Approximate values from a learned model for materials that may not exist

LiScTe2 (lithium scandium telluride) in I-42d / ML-r2SCAN and r2SCAN+rVV10 / optical permittivity ε_opt: 5.2